Values estimated by a neural network for materials that may not exist (not calculations).

Si8BC6N (Pmn21) by ML-r²SCAN -> mh* 0.59 mₑ